{"formula": "Si0.56Sr0.26Ta0.18O1.07N0.5 glass", "xc": "ML-r2SCAN meta-GGA", "remark": "a learned potential made the glass", "estimated gap with tail states [eV]": 2.83}
{"formula": "SiO2–SrO–Al2O3–Sc2O3 glass (43.6 mol% SiO2, 35.2 mol% SrO, 12.1 mol% Al2O3, 9.1 mol% Sc2O3)", "xc": "ML-r2SCAN meta-GGA", "remark": "a learned potential made the glass", "estimated gap with tail states [eV]": 4.36}
{"formula": "amorphous Si54Y33Ta13 oxynitride with 34% N", "xc": "ML-r2SCAN meta-GGA", "remark": "a learned potential made the glass", "estimated gap with tail states [eV]": 3.00}
{"formula": "SiO2–La2O3–Sc2O3–Ta2O5 glass (59.2 mol% SiO2, 17.6 mol% La2O3, 16.2 mol% Sc2O3, 7 mol% Ta2O5)", "xc": "ML-HSE06 hybrid DFT", "remark": "a learned potential made the glass", "estimated gap with tail states [eV]": 5.53}
{"formula": "Si0.61Al0.39O0.98N0.55 glass", "xc": "ML-r2SCAN meta-GGA", "remark": "a learned potential made the glass", "estimated gap with tail states [eV]": 3.58}
{"formula": "Si0.41Sc0.35Sr0.24O1.02N0.38 glass", "xc": "ML-HSE06 hybrid DFT", "remark": "a learned potential made the glass", "estimated gap with tail states [eV]": 4.12}
{"formula": "SiO2–Al2O3 glass (89.5 mol% SiO2, 10.5 mol% Al2O3)", "xc": "ML-r2SCAN meta-GGA", "remark": "a learned potential made the glass", "estimated gap with tail states [eV]": 5.01}
{"formula": "amorphous Sb28Ga14S21Se37", "xc": "ML-r2SCAN+D3", "remark": "a learned potential made the glass", "estimated gap without tail states [eV]": 1.59}
{"formula": "amorphous Si95Zr5 oxynitride with 8% N", "xc": "ML-r2SCAN meta-GGA", "remark": "a learned potential made the glass", "estimated gap with tail states [eV]": 3.76}
{"formula": "GeO2–TiO2 glass (64 mol% GeO2, 36 mol% TiO2)", "xc": "ML-HSE06 hybrid DFT", "remark": "a learned potential made the glass", "estimated gap with tail states [eV]": 4.53}
{"formula": "amorphous Al78Si22 oxynitride with 32% N", "xc": "ML-r2SCAN meta-GGA", "remark": "a learned potential made the glass", "estimated gap with tail states [eV]": 3.23}
{"formula": "Ge20Te72S8 glass (at.%)", "xc": "ML-r2SCAN+D3", "remark": "a learned potential made the glass", "estimated gap without tail states [eV]": 1.01}
{"formula": "Al2O3–TiO2–SiO2 glass (55 mol% Al2O3, 27.9 mol% TiO2, 17.1 mol% SiO2)", "xc": "ML-HSE06 hybrid DFT", "remark": "a learned potential made the glass", "estimated gap with tail states [eV]": 4.48}
{"formula": "amorphous Te37Si10Ga10Se43", "xc": "ML-HSE06 hybrid DFT", "remark": "a learned potential made the glass", "estimated gap without tail states [eV]": 1.65}
{"formula": "Si0.52Y0.34Al0.09Ti0.05O1.09N0.47 glass", "xc": "ML-HSE06 hybrid DFT", "remark": "a learned potential made the glass", "estimated gap with tail states [eV]": 3.76}
{"formula": "Si33Se55S12 glass (at.%)", "xc": "ML-HSE06 hybrid DFT", "remark": "a learned potential made the glass", "estimated gap without tail states [eV]": 3.10}
{"formula": "amorphous Ge15As11Ga9Te65", "xc": "ML-HSE06 hybrid DFT", "remark": "a learned potential made the glass", "estimated gap without tail states [eV]": 1.32}
{"formula": "Si13As5S82 glass (at.%)", "xc": "ML-HSE06 hybrid DFT", "remark": "a learned potential made the glass", "estimated gap without tail states [eV]": 3.32}
{"formula": "SiO2–SrO glass (76 mol% SiO2, 24 mol% SrO)", "xc": "ML-r2SCAN meta-GGA", "remark": "a learned potential made the glass", "estimated gap with tail states [eV]": 4.32}
{"formula": "amorphous Si57La43 oxide", "xc": "ML-HSE06 hybrid DFT", "remark": "a learned potential made the glass", "estimated gap with tail states [eV]": 5.78}
{"formula": "Y2O3–La2O3–SiO2 glass (50.9 mol% Y2O3, 30.9 mol% La2O3, 18.2 mol% SiO2)", "xc": "ML-HSE06 hybrid DFT", "remark": "a learned potential made the glass", "estimated gap with tail states [eV]": 4.98}
{"formula": "Sc2O3–SiO2–MgO glass (27.4 mol% Sc2O3, 47.1 mol% SiO2, 25.5 mol% MgO)", "xc": "ML-r2SCAN meta-GGA", "remark": "a learned potential made the glass", "estimated gap with tail states [eV]": 4.25}
{"formula": "Te0.71Ta0.17Sr0.12O1.11N0.57 glass", "xc": "ML-HSE06 hybrid DFT", "remark": "a learned potential made the glass", "estimated gap with tail states [eV]": 2.75}
{"formula": "Ge15Sb16Se58S11 glass (at.%)", "xc": "ML-HSE06 hybrid DFT", "remark": "a learned potential made the glass", "estimated gap without tail states [eV]": 2.21}
{"formula": "SiO2–MgO–Al2O3–La2O3 glass (46.7 mol% SiO2, 42.2 mol% MgO, 6.7 mol% Al2O3, 4.4 mol% La2O3)", "xc": "ML-HSE06 hybrid DFT", "remark": "a learned potential made the glass", "estimated gap with tail states [eV]": 5.47}
{"formula": "SiO2–TiO2 glass (66 mol% SiO2, 34 mol% TiO2)", "xc": "ML-HSE06 hybrid DFT", "remark": "a learned potential made the glass", "estimated gap with tail states [eV]": 4.75}
{"formula": "amorphous Ga27Si33Se40", "xc": "ML-HSE06 hybrid DFT", "remark": "a learned potential made the glass", "estimated gap without tail states [eV]": 2.20}
{"formula": "Si20Te74Se6 glass (at.%)", "xc": "ML-r2SCAN+D3", "remark": "a learned potential made the glass", "estimated gap without tail states [eV]": 1.16}
{"formula": "Ge0.85La0.15O1.45N0.32 glass", "xc": "ML-HSE06 hybrid DFT", "remark": "a learned potential made the glass", "estimated gap with tail states [eV]": 3.87}
{"formula": "Ga5Ge19Te54Se22 glass (at.%)", "xc": "ML-HSE06 hybrid DFT", "remark": "a learned potential made the glass", "estimated gap without tail states [eV]": 1.45}
{"formula": "Sb38Te62 glass (at.%)", "xc": "ML-r2SCAN+D3", "remark": "a learned potential made the glass", "estimated gap without tail states [eV]": 0.93}
{"formula": "Ge19Sb30Se37S14 glass (at.%)", "xc": "ML-HSE06 hybrid DFT", "remark": "a learned potential made the glass", "estimated gap without tail states [eV]": 1.76}